- monoclinic VOF [P2/m, no. 10]: ML-r2SCAN+U electron band mass 4.3 m_e
- rhombohedral AlCrTi3Se8 [R3m, no. 160]: ML-r²SCAN shear modulus 33.0 GPa
- rhombohedral TiVO3 [R3c, no. 161]: ML-r²SCAN hole eff. mass 5.1 m_e
- amorphous Zr70Sc30 oxide: ML-r2SCAN with HSE06's shift (remark: a learned potential made the glass; this method failed a lab check) predicted optical gap E_opt from Tauc extrapolation 5.14 eV
- cubic CaO(100)/cubic TiCoSb(100): ML-r2SCAN+rVV10 with HSE06 band edges valence band discontinuity ΔE_v (positive if higher in CaO) -2.30 eV
- La0.5Bi0.5InO3/Sr0.5Pb0.5TiO3 heterostructure (substrate: BaSn0.5Ti0.5O3(001)): an ML model of a dielectric-dependent hybrid with spin–orbit coupling (remark: this method failed a lab check) valence band discontinuity ΔE_v (positive if higher in La0.5Bi0.5InO3) -0.23 eV
- rhombohedral RbScCr6Cd2S13 [R-3m, no. 166]: ML-r2SCAN+rVV10, quasi-harmonic to first order r2SCAN-calculated average linear thermal expansivity at room temperature 8.8 ppm/°C
- amorphous Zn0.49Sb0.45S0.06: ML-r2SCAN with HSE06's shift (remark: a learned potential made the glass; this method failed a lab check) predicted optical gap E_opt from Tauc extrapolation 0.70 eV
- tetragonal Ti2NbIr [P4/mmm, no. 123]: ML-r²SCAN predicted VBM–CBM gap 0.00 eV
- P63/mmc Hf2S(0001) on F-43m BN(110): ML-r2SCAN+rVV10 with HSE06 band edges (remark: this method failed a lab check) barrier height Φ_Bn 3.03 eV
- (0001)-oriented hexagonal Cu2W3Si surface [P6_3/mmc, no. 194]: ML-r²SCAN surface energy per unit area 2.39 J m-2
- InBO3 [R-3c], N on O's site, in the growth that favours it most: ML-r2SCAN with HSE06 band edges (remark: further charges may be stable) midgap formation energy 2.52 eV
- CoZr on amorphous HfSiO4: ML-r²SCAN (remark: a learned potential made the glass; this method failed a lab check) effective gate work function φ_m,eff 3.87 eV
- InAlAs (81.25% In)/InAsP (93.75% P) heterostructure (substrate: In0.375Ga0.625As(001)): ML-HSE06 with spin–orbit coupling (remark: this method failed a lab check) conduction band discontinuity ΔE_c (positive if higher in InAs0.0625P0.9375) 0.17 eV
- Y3ScSe6 [R-3]: ML-r2SCAN+rVV10 hole eff. mass 0.82 m_e
- cubic W [Im-3m, no. 229], Sr in dilute solid solution: ML-r²SCAN impurity solution energy relative to its pure element 6.27 eV
- (10-1)-oriented monoclinic ScFe2P12 surface [C2/c, no. 15]: ML-RPBE E_ads(N) from RPBE 0.40 eV
- ZrSiTe/1L-h-BN junction: ML-r2SCAN+rVV10 with HSE06 band edges (remark: this method failed a lab check) barrier height Φ_Bn 3.74 eV
- cubic MgGe2I6 [Pa-3, no. 205]: ML-r2SCAN, quasi-harmonic to first order r2SCAN-calculated average linear thermal expansivity at room temperature 27.3 ppm/°C
- amorphous Si0.66Mg0.24Al0.1O1.71: ML-r²SCAN (remark: a learned potential made the glass) formation energy per atom (ΔE_f) -2.94 eV per atom
- bilayer CoI2: ML-r2SCAN+rVV10 (remark: this method failed a lab check) interfacial work of separation 0.217 J m-2
- Al2GeO4F2 [Pnma], Cr on Al's site: ML-DD-RSH-CAM (remark: further charges may be stable) trap level E_t − E_v (0/1-) 7.52 eV
- Hg0.125Cd0.875Se0.125Te0.875/Hg0.3125Mg0.6875Se0.3125Te0.6875 heterostructure (substrate: Hg0.1875Mg0.8125S(001)): ML-HSE06 with spin–orbit coupling (remark: this method failed a lab check) conduction band discontinuity ΔE_c (positive if higher in Hg0.3125Mg0.6875Se0.3125Te0.6875) 0.23 eV
- LaYNb8V2Ru6 [P4/nmm]: ML-r²SCAN shear modulus 62 GPa
- amorphous Si0.23Sb0.52Se0.25: ML-r2SCAN+rVV10 (remark: a learned potential made the glass) formation energy per atom (E_form) 0.00 eV per atom
- TiCu on SiGe(110): ML-r²SCAN specific interface energy γ_i -0.24 J m-2
- trigonal HgNb3F18 [P3, no. 143]: ML-r2SCAN+rVV10 bulk modulus B 17.0 GPa
- amorphous Si62B28Al10 oxide: ML-r2SCAN+rVV10 (remark: a learned potential made the glass) mass density (ρ) 2.13 g/cm³
- triclinic Ca12RhV7O32 [P1, no. 1]: ML-HSE06 predicted VBM–CBM gap 2.34 eV
- tetragonal CuInS2(101)/zinc-blende BN(110): ML-r2SCAN+rVV10 with HSE06 band edges valence band discontinuity ΔE_v (positive if higher in CuInS2) 1.92 eV
- Ga3Be–a-Al2O3 interface: ML-r²SCAN (remark: a learned potential made the glass) rigid work of separation 1.17 J m-2
- two-layer H2Te2Se: ML-r2SCAN+rVV10 (remark: this method failed a lab check) interfacial work of separation 0.322 J m-2